Rb2PtCl6(111) with an Y6WO12(11-20) overlayer / ML-r²SCAN+rVV10 with HSE06 band edges / valence band offset (Y6WO12 relative to Rb2PtCl6) 1.55 eV
a-Al–La–Y–O–N (37.8 at.% Al, 3 at.% La, 2.6 at.% Y, 39.6 at.% O and 17 at.% N) / ML-r²SCAN+rVV10 (remark: a learned potential made the glass) / ΔEf -2.69 eV/atom
Ni8Ge7TeRu7O37 [Cm] / ML-HSE06 hybrid DFT / predicted band gap Eg 1.44 eV
Pd3Sn contact on AlN(10-10) / ML-r²SCAN with HSE06 band edges (remark: this method failed a lab check) / n-type SBH 3.17 eV